Estimated by a model fitted to DFT

Compound & Method & Remark & Result \\
\hline
Pbam Y4C5(010) on P-62m Pd2Si(10-10) & ML-r²SCAN+rVV10 & - & separation work 3.31 J/m2 \\
P4$_2$/mmc PtS(110)/Pnnm RuSb$_2$(010) junction & ML-r²SCAN+rVV10 & - & separation work 1.26 J/m2 \\
Pm-3m HfRu(100)/Fm-3m RbBr(110) junction & ML-r²SCAN+rVV10 & this method failed a lab check: work of separation & separation work 0.71 J/m2 \\
Ir(001) on TiSi(110) & ML-r²SCAN+rVV10 & this method has passed no lab check, and failed one on pairs that react & ideal work of separation (W$_{sep}$) 4.81 J/m2 \\
Fm-3m Al(110)/F-43m CuCl(110) junction & ML-r²SCAN+rVV10 & this method failed a lab check: work of separation & separation work 1.29 J/m2 \\
Pnma SrSnO$_3$(010)/Fm-3m CrN(100) junction & ML-r²SCAN+rVV10 & - & separation work 3.2 J/m2 \\
Pm-3m CsPbCl$_3$(110)/P4$_2$/mnm SnO$_2$(100) junction & ML-r²SCAN+rVV10 & - & separation work 0.65 J/m2 \\
Pm-3m VIr$_3$(100)/Fd-3m HfW$_2$(100) junction & ML-r²SCAN+rVV10 & - & separation work 6.18 J/m2 \\
P6$_3$mc InN(0001)B/P-3m1 HfS$_2$(0001) junction & ML-r²SCAN+rVV10 & - & separation work 0.36 J/m2 \\
Fm-3m Ag(111)/P-3m1 Nd$_2$O$_2$S(0001) junction & ML-r²SCAN+rVV10 & this method failed a lab check: work of separation & separation work 0.8 J/m2 \\
P6/mmm YB$_2$(10-11)/R-3m Ba$_2$PCl(0001) junction & ML-r²SCAN+rVV10 & this method failed a lab check: work of separation & separation work 0.62 J/m2 \\
TiAl(101) on Mo$_2$C(111) & ML-r²SCAN+rVV10 & this method has passed no lab check, and failed one on pairs that react & ideal work of separation (W$_{sep}$) 3.78 J/m2 \\
Ni(001) on WO$_2$(100) & ML-r²SCAN+rVV10 & this method has passed no lab check, and failed one on pairs that react & ideal work of separation (W$_{sep}$) 2.59 J/m2 \\
P6$_3$/mmc Cr$_2$AlC(0001)/P6$_3$/mmc Co(10-11) junction & ML-r²SCAN+rVV10 & - & separation work 5.59 J/m2 \\
Fd-3m LaRu$_2$(110)/Ia-3 Y$_2$O$_3$(110) junction & ML-r²SCAN+rVV10 & this method failed a lab check: work of separation & separation work 1.74 J/m2 \\
Im-3m Cr(111) on Im-3m Nb(110) & ML-r²SCAN+rVV10 & - & separation work 3.63 J/m2 \\
P4/nmm ThOS(001)/P4mm BaTiO$_3$(100) junction & ML-r²SCAN+rVV10 & - & separation work 0.98 J/m2 \\
Fd-3m LaRu$_2$(111)/Pmmn TaNi$_3$(010) junction & ML-r²SCAN+rVV10 & - & separation work 3.87 J/m2 \\
Fdd2 Sr$_3$P$_4$(110)/Amm2 BaTiO$_3$(100) junction & ML-r²SCAN+rVV10 & - & separation work 1.32 J/m2 \\
I4mm BaSrTi$_2$O$_6$(100) [perovskite (110)]/I4$_1$/amd Mg$_2$NF(101) junction & ML-r²SCAN+rVV10 & - & separation work 1.21 J/m2 \\
Zn(0001) on MoN-ended MoN(11−20) (δ-MoN structure) & ML-r²SCAN+rVV10 & this method has passed no lab check, and failed one on pairs that react & ideal work of separation (W$_{sep}$) 2.08 J/m2 \\
P4/nmm BiOCl(001)/P-3m1 Ho$_2$O$_2$Se(01-11) junction & ML-r²SCAN+rVV10 & - & separation work 0.42 J/m2 \\
F-43m ErNiSb(110)/Fm-3m SnF$_3$(110) junction & ML-r²SCAN+rVV10 & - & separation work 2.07 J/m2 \\
Fm-3m Co2FeAl(111) on Cmcm Pd3Te2(110) & ML-r²SCAN+rVV10 & - & separation work 3.03 J/m2 \\
Pm-3m TmAu(111)/C2/m Ga$_4$GeO$_8$(20-1) junction & ML-r²SCAN+rVV10 & this method failed a lab check: work of separation & separation work 1.67 J/m2 \\
C2/m Hf2Te(001) on P-4m2 Si3Ge(112) [diamond structure (110)] & ML-r²SCAN+rVV10 & this method failed a lab check: work of separation & separation work 1.37 J/m2 \\
Pm-3m ZrRu(100)/P6$_3$/mmc NiAs(10-11) junction & ML-r²SCAN+rVV10 & - & separation work 3.77 J/m2 \\
P-6m2 MoC(10-10)/Fm-3m LaN(100) junction & ML-r²SCAN+rVV10 & this method failed a lab check: work of separation & separation work 1.73 J/m2 \\
Im-3m Li(100)/R-3c Al$_2$O$_3$(01-12) junction & ML-r²SCAN+rVV10 & this method failed a lab check: work of separation & separation work 1.31 J/m2 \\
Im-3m Mo(100)/I4/mmm Pr$_2$O$_2$Te(101) junction & ML-r²SCAN+rVV10 & this method failed a lab check: work of separation & separation work 1.69 J/m2 \\
F-43m ZnS(111)A/Pnma GaO$_2$H(100) junction & ML-r²SCAN+rVV10 & - & separation work 0.38 J/m2 \\
P4/mmm SrNb$_4$O$_6$(001)/P4$_2$/mnm TaO$_2$(110) junction & ML-r²SCAN+rVV10 & - & separation work 1.49 J/m2 \\